Estimated by a model fitted to DFT

According to ML-estimated r²SCAN, Ni migration by the vacancy mechanism in CoSi2 (space group Fm-3m) (fluorite-type, on Si's site, paired with a vacancy of Si) has a migration barrier of 1.7 eV.
At the ML-predicted HSE level, interstitial N diffusion in trigonal GeO2 (space group P3121, #152) (α-quartz, q = +1) shows a migration barrier of 1.6 eV.